Surrogate-model predictions

ML-estimated r2SCAN+rVV10 run on ZrRu(111)/K₂Pt(111) (remark: this method failed a lab check: work of separation) finished: work of interfacial separation = 1.86 J/m2
ML-estimated r2SCAN+rVV10 run on ZnSb₂O₆(100)/SiC₂N₄(100) finished: work of interfacial separation = 1.25 J/m2
ML-estimated r2SCAN+rVV10 run on Yb(100)/LiF(100) (remark: this method failed a lab check: work of separation) finished: work of interfacial separation = 0.38 J/m2
ML-estimated r2SCAN+rVV10 run on rock salt-structured TiC(001) covered by Os(0001) (remark: this method has passed no lab check, and failed one on pairs that react) finished: work of separation (WoS) = 3.7 J/m2
ML-estimated r2SCAN+rVV10 run on hexagonal NbN(101̄0)/WSe₂(0001) (remark: this method failed a lab check: work of separation) finished: work of interfacial separation = 0.45 J/m2
ML-estimated r2SCAN+rVV10 run on ZnSe(111)A/GaAs(111)B finished: work of interfacial separation = 1.86 J/m2
ML-estimated r2SCAN+rVV10 run on Lu(101̄0)/SrBr₂(110) (remark: this method failed a lab check: work of separation) finished: work of interfacial separation = 0.82 J/m2
ML-estimated r2SCAN+rVV10 run on Tl(0001) on TiAl-ended Ti3AlC(111) (antiperovskite structure) (remark: this method has passed no lab check, and failed one on pairs that react) finished: work of separation (WoS) = 1.98 J/m2
ML-estimated r2SCAN+rVV10 run on RuAl(110)/YCo₅(112̄1) finished: work of interfacial separation = 3.89 J/m2
ML-estimated r2SCAN+rVV10 run on Ca(111) on PbF2(111) (fluorite structure) (remark: this method failed a lab check: a work of adhesion's change between two substrates) finished: work of separation (WoS) = 1.06 J/m2
ML-estimated r2SCAN+rVV10 run on PbBr₂(001)/Na₂Se(111) finished: work of interfacial separation = 0.46 J/m2
ML-estimated r2SCAN+rVV10 run on Pnma Nb2C(100) on Fm-3m Rh(111) finished: work of interfacial separation = 4.29 J/m2